Surrogate-model predictions

With ML-predicted r2SCAN+rVV10, we obtain for the cubic BN (110)/rhombohedral BaSnF6 (10-10) interface a work of separation of 0.91 J/m².

Calculations on Im-3m Mo(110) on P4/nmm AgLaOS(001) with ML-predicted r2SCAN+rVV10 (remark: this method failed a lab check: work of separation) yield a work of separation of 1.74 J/m².

Calculations on zircon-type CaCrO<sub>4</sub> (110)/cubic HfO<sub>2</sub> (111) with ML-predicted r2SCAN+rVV10 yield a work of separation of 0.91 J/m².

With ML-predicted r2SCAN+rVV10, we obtain for Fm-3m KBr(110) on F-43m AlP(110) a work of separation of 0.4 J/m².

Calculations on I4/mmm Ba2ZrO4(110) on P63/mmc InGaO3(0001) with ML-predicted r2SCAN+rVV10 yield a work of separation of 2.07 J/m².

Calculations on rock-salt NbN (100)/body-centered cubic W (110) with ML-predicted r2SCAN+rVV10 yield a work of separation of 3.77 J/m².

Calculations on Pmmn TaNi3(001) on P41212 TeO2(101) with ML-predicted r2SCAN+rVV10 (remark: this method failed a lab check: work of separation) yield a work of separation of 1.75 J/m².

With ML-predicted r2SCAN+rVV10, we obtain for La(111) on Nb-ended NbB2(0001) (aluminium diboride structure) (remark: this method has passed no lab check, and failed one on pairs that react) a work of separation of 3.07 J/m².

Calculations on cubic CoAl (110)/full-Heusler Co<sub>2</sub>MnGe (111) with ML-predicted r2SCAN+rVV10 yield a work of separation of 4.32 J/m².

Calculations on Pnma NiSi(001) on Pna21 ZnGeN2(010) with ML-predicted r2SCAN+rVV10 (remark: this method failed a lab check: work of separation) yield a work of separation of 2.59 J/m².

Calculations on B2 SmRh (100)/cubic NiAl (111) with ML-predicted r2SCAN+rVV10 yield a work of separation of 4.4 J/m².

With ML-predicted r2SCAN+rVV10, we obtain for P4/mbm Nb3Si2(100) on R-3m Ba3As2O8(0001) (remark: this method failed a lab check: work of separation) a work of separation of 1.04 J/m².

Calculations on ReB<sub>2</sub> (11−20) covered by Ce (111) with ML-predicted r2SCAN+rVV10 (remark: this method has passed no lab check, and failed one on pairs that react) yield a work of separation of 4.23 J/m².

Calculations on tetragonal TiAl<sub>3</sub> (001)/tetragonal RbN<sub>3</sub> (001) with ML-predicted r2SCAN+rVV10 (remark: this method failed a lab check: work of separation) yield a work of separation of 1.36 J/m².

Calculations on monoclinic TaAs<sub>2</sub> (20-1)/NaCl-type LiI (100) with ML-predicted r2SCAN+rVV10 (remark: this method failed a lab check: work of separation) yield a work of separation of 0.31 J/m².

With ML-predicted r2SCAN+rVV10, we obtain for cubic Ge (111)/rhombohedral B<sub>6</sub>As (0001) a work of separation of 2.5 J/m².

With ML-predicted r2SCAN+rVV10, we obtain for D0a Cu<sub>3</sub>Al (100)/antifluorite K<sub>2</sub>S (111) (remark: this method failed a lab check: work of separation) a work of separation of 0.4 J/m².

Calculations on LiGaO<sub>2</sub> (010) covered by Al (111) with ML-predicted r2SCAN+rVV10 (remark: this method failed a lab check: a work of adhesion's change between two substrates) yield a work of separation of 1.53 J/m².

With ML-predicted r2SCAN+rVV10, we obtain for hexagonal ScB<sub>2</sub> (10-11)/L12 NbRh<sub>3</sub> (110) a work of separation of 4.15 J/m².

With ML-predicted r2SCAN+rVV10, we obtain for Li(110) on LiAlO2(100) (γ-LiAlO2 structure) (remark: this method failed a lab check: a work of adhesion's change between two substrates) a work of separation of 0.48 J/m².

Calculations on cubic TmAu (110)/cubic GeTe (100) with ML-predicted r2SCAN+rVV10 (remark: this method failed a lab check: work of separation) yield a work of separation of 1.69 J/m².

Calculations on cubic ZrB<sub>12</sub> (111)/trigonal TiTe<sub>2</sub> (0001) with ML-predicted r2SCAN+rVV10 yield a work of separation of 0.6 J/m².

Calculations on Mn5Si3-type Ti<sub>5</sub>Si<sub>3</sub> (10-10)/chalcopyrite CuInTe<sub>2</sub> (110) with ML-predicted r2SCAN+rVV10 (remark: this method failed a lab check: work of separation) yield a work of separation of 2.14 J/m².

With ML-predicted r2SCAN+rVV10, we obtain for oP<sub>10</sub>-CrB<sub>4</sub> (001)/orthorhombic GdAlO<sub>3</sub> (110) (remark: this method failed a lab check: work of separation) a work of separation of 2.1 J/m².

With ML-predicted r2SCAN+rVV10, we obtain for Au(001) on Zr-ended SrZrO3(010) (orthorhombic perovskite structure) (remark: this method failed a lab check: a work of adhesion's change between two substrates) a work of separation of 1 J/m².

Calculations on tetragonal Mo<sub>2</sub>N (101)/cubic LaMg (100) with ML-predicted r2SCAN+rVV10 yield a work of separation of 3.33 J/m².

With ML-predicted r2SCAN+rVV10, we obtain for V<sub>2</sub>C (111) covered by Cr (110) (remark: this method has passed no lab check, and failed one on pairs that react) a work of separation of 3.62 J/m².

Calculations on body-centered cubic K (100)/tetragonal MoO<sub>2</sub> (001) with ML-predicted r2SCAN+rVV10 yield a work of separation of 0.93 J/m².

Calculations on Cmcm NbB(001) on P3121 Te(10-10) with ML-predicted r2SCAN+rVV10 (remark: this method failed a lab check: work of separation) yield a work of separation of 2.24 J/m².

Calculations on W<sub>5</sub>Si<sub>3</sub> (101) covered by Pt (001) with ML-predicted r2SCAN+rVV10 (remark: this method has passed no lab check, and failed one on pairs that react) yield a work of separation of 4.86 J/m².

With ML-predicted r2SCAN+rVV10, we obtain for cubic ScPt<sub>3</sub> (111)/hexagonal V<sub>2</sub>AlC (0001) a work of separation of 5.48 J/m².

Calculations on body-centered cubic Mo (110)/stannite-type Cu<sub>2</sub>CdGeTe<sub>4</sub> (001) with ML-predicted r2SCAN+rVV10 (remark: this method failed a lab check: work of separation) yield a work of separation of 2.55 J/m².